Machine-learning estimates, not calculations

According to ML-r2SCAN+rVV10, a B2 ThTe (111)/cubic TaC (100) junction has a work of separation W_sep of 1.9 J m⁻². According to ML-r2SCAN+rVV10, a rhombohedral RbYS2 (0001)/rhombohedral InSe (0001) junction has a work of separation W_sep of 0.23 J m⁻². According to ML-r2SCAN+rVV10, P42/mnm MgTa2O6(101) on Pnma ScAlO3(100) has a work of separation W_sep of 1.66 J m⁻². At the ML-r2SCAN+rVV10 level, a cubic TmMg (100)/B1 LuN (100) junction (remark: this method failed a lab check: work of separation) shows a work of separation W_sep of 1.86 J m⁻².